# Learned estimates of DFT results for known or invented materials (not simulated directly)

1. CsRb3H16C4N12 (space group Pnma, orthorhombic): ML-r2SCAN+rVV10 E_form -0.4 eV atom⁻¹
2. Dy2TiMn3Ga9Cu5 (space group R3m, rhombohedral): ML-DFT (r2SCAN) (remark: 4f levels left out) estimated band gap Eg 0.0 eV
3. (10-1) SrCa2Ir2O7 surface (space group P21/m, monoclinic): ML-RPBE RPBE adsorption energy of O 1.5 eV
4. (210) Ca2WO4 surface (space group Pbca, orthorhombic), from the bulk band edges: ML-hybrid DFT (HSE06) ionization energy 3.6 eV
5. (100) LiCaMoO4Cl surface (space group P21/m, monoclinic): ML-r2SCAN+rVV10 ionization energy 8.1 eV
6. rhombohedral Sr2NI(10-14) covered by tetragonal Mn2Au(001), lattice match 2: ML-r2SCAN+rVV10 (remark: this method failed a lab check) ideal work of separation 1.1 J m⁻²
7. Ba3Si3Ag6Te4Se8 (space group P-3m1, trigonal): ML-DFT (r2SCAN) (remark: without LO-TO splitting) maximum zone-center phonon frequency (no LO-TO splitting) 466 cm⁻¹
8. Na2O (disodium oxide) (space group Fm-3m, cubic), S atom occupying an O lattice site (SO), optimal growth conditions for forming the defect: ML-r2SCAN with HSE06 band edges (remark: further charges may be stable) energy of defect formation with the Fermi level at the gap centre 1.2 eV
9. MgTe0.6875S0.3125/Mg0.3125Zn0.6875Te heterojunction, strained to GaSb (001): ML-HSE06+SOC (remark: this method failed a lab check) CBM of the second layer relative to the first layer 0.1 eV
10. LuAl3Te6 (space group P-31c): ML-r2SCAN+rVV10 compression modulus 19 GPa
11. half-Heusler YPtSb(110)/perovskite YScO3(001) junction: ML-r2SCAN+rVV10 with HSE06 band edges VBM of the film relative to the substrate 3.6 eV
12. orthorhombic Ag3PSe4(010) covered by cubic BAs(111)A: ML-r2SCAN+rVV10 (remark: this method failed a lab check) ideal work of separation 1.2 J m⁻²